Properties predicted by machine learning for materials that may not exist (not first-principles results)

We ran ML-r2SCAN meta-GGA on V_{Si}^{0} in Ag1 Ge1 P3 Si1 (space group Cm) (at the Si-rich extreme) and found that its unrelaxed defect formation energy is 2.60 eV. When Vac_{V}^{0} in Nb1 Rh9 V2 (space group P4/mmm) (at the V-rich extreme) is calculated with ML-r2SCAN meta-GGA, the unrelaxed defect formation energy is 3.40 eV. When V_{Cu}^{0} in Ca1 Cu2 Ge1 S3 Se1 (space group Cm) (at the Cu-rich extreme) is calculated with ML-r2SCAN meta-GGA, the unrelaxed defect formation energy is 0.70 eV. We ran ML-r2SCAN meta-GGA on V_{Ba}^{0} in Ba6 Mg23 (space group Fm-3m) (at the Ba-rich extreme) and found that its unrelaxed defect formation energy is 2.02 eV. We ran ML-r2SCAN+rVV10 on V_{S}^{0} in Mo2 O1 S3 (space group P3m1) (at the S-rich extreme) and found that its unrelaxed defect formation energy is 3.34 eV. When V_{Ta}^{0} in Mo1 N1 Ta1 (space group P4/nmm) (at the Ta-rich extreme) is calculated with ML-r2SCAN meta-GGA, the unrelaxed defect formation energy is 3.15 eV. We ran ML-r2SCAN meta-GGA on a neutral Ni vacancy in La3Ni2Ga2N3 (space group I4/mmm) (Ni-rich) and found that its unrelaxed defect formation energy is 1.14 eV. When V_{Hf}^{0} in Hf1 Pd2 Sn1 (space group Fm-3m) (at the Hf-rich extreme) is calculated with ML-r2SCAN meta-GGA, the unrelaxed defect formation energy is 2.04 eV. We ran ML-r2SCAN meta-GGA on V_{P}^{0} in chalcopyrite CdSiP2 (at the P-rich extreme) and found that its unrelaxed defect formation energy is 3.44 eV. We ran ML-r2SCAN meta-GGA on a neutral Pd vacancy in La2Pd2Al (space group C2/c) (Pd-rich) and found that its unrelaxed defect formation energy is 2.20 eV. When V_{Pt}^{0} in Ge1 Pt2 Y2 (space group C2/c) (at the Pt-rich extreme) is calculated with ML-r2SCAN meta-GGA, the unrelaxed defect formation energy is 2.70 eV. We ran ML-r2SCAN meta-GGA on V_{O}^{0} in Be2 O1 Se1 (space group I-42d) (at the O-rich extreme) and found that its unrelaxed defect formation energy is 7.1 eV. When V_{H}^{0} in H8 N6 O1 Si14 Zn2 (space group C2/c) (at the H-rich extreme) is calculated with ML-r2SCAN+rVV10, the unrelaxed defect formation energy is 1.79 eV. When V_{P}^{0} in Al1 Ga7 P8 (space group F-43m) (at the P-rich extreme) is calculated with ML-r2SCAN+rVV10, the unrelaxed defect formation energy is 4.38 eV. When V_{Ag}^{0} in Ag2 Ga1 Y1 (space group Pmma) (at the Ag-rich extreme) is calculated with ML-r2SCAN meta-GGA, the unrelaxed defect formation energy is 0.88 eV. We ran ML-r2SCAN meta-GGA on a neutral C vacancy in Fe4C (space group Pbca) (C-rich) and found that its unrelaxed defect formation energy is 0.82 eV.